Surrogate-model predictions

body-centered cubic W(100)/rhombohedral CuAlO₂(011̄2) interface; estimated r2SCAN+rVV10 (remark: this method failed a lab check: work of separation); interface separation energy 2.23 J/m²
P-3m1 TiSe2(0001) on Cmcm BaPd(010); estimated r2SCAN+rVV10; interface separation energy 1.24 J/m²
Pt₂Si(101)/CoGe(001) interface; estimated r2SCAN+rVV10; interface separation energy 3.19 J/m²
Li(110) on Ta2C(01−12) (anti-CdI2 structure); estimated r2SCAN+rVV10 (remark: this method has passed no lab check, and failed one on pairs that react); work of interfacial separation per unit area 2.26 J/m²
Cu(100)/Sr₄As₂O(101) interface; estimated r2SCAN+rVV10 (remark: this method failed a lab check: work of separation); interface separation energy 1.34 J/m²
Nb₃Ge(110)/In₂O₃(110) interface; estimated r2SCAN+rVV10 (remark: this method failed a lab check: work of separation); interface separation energy 3.73 J/m²
ZnTe(111)A/Mg₄Nb₂O₉(0001) interface; estimated r2SCAN+rVV10; interface separation energy 0.58 J/m²
Ti₈C₅(011̄2)/ZnAl₂Te₄(100) interface; estimated r2SCAN+rVV10 (remark: this method failed a lab check: work of separation); interface separation energy 1.32 J/m²